tetragonal Ba3HfSe5(201) slab (No. 127) by ML-r²SCAN => ionization energy 4.39 eV
cubic CHf2N4(110) slab (No. 216) by ML-r²SCAN => ionization energy 5.28 eV
orthorhombic FeGaO6Rh2(001) slab (No. 51) by ML-r2SCAN+U => ionization energy 5.89 eV
monoclinic CdO5SiTi(100) slab (No. 15) by ML-r²SCAN => ionization energy 7.14 eV
trigonal CaCl6KY(10-10) slab (No. 163) by ML-r2SCAN+rVV10 => ionization energy 7.70 eV
orthorhombic BaCdClH3(001) slab (No. 62) by ML-r²SCAN => ionization energy 5.67 eV
monoclinic Ca6Co3FeO12(001) slab (No. 5) by ML-r2SCAN+rVV10 => ionization energy 4.01 eV
rhombohedral GaLaO6RaTi(10-17) slab (No. 146) by ML-r²SCAN => ionization energy 5.61 eV
LiCl (P63/mmc), (0001) surface by ML-r²SCAN => ionization energy 7.84 eV
monoclinic As2CuO6(100) slab (No. 13) by ML-r2SCAN+U+rVV10 => ionization energy 8.13 eV
tetragonal Na2P4S9(111) slab (No. 139) by ML-r2SCAN+rVV10 => ionization energy 6.00 eV
SrAl2Te4 (P4/nnc), (110) surface by ML-r²SCAN => ionization energy 4.32 eV
monoclinic CdGaNiS3(010) slab (No. 8) by ML-r²SCAN => ionization energy 5.23 eV
LiBeN (Cmce), (120) surface by ML-r²SCAN => ionization energy 3.48 eV
Ge5Si3O16 (Cmmm), (100) surface by ML-r²SCAN => ionization energy 8.18 eV
Ca2ScZn2InBi2O10 (P63/mmc), (10-10) surface by ML-r²SCAN => ionization energy 5.09 eV